crystal & symmetry & functional & estimated band gap [eV] \\
\hline
Sr2InO3Cl & P4/nmm & ML-hybrid DFT (HSE06) & 3.65 \\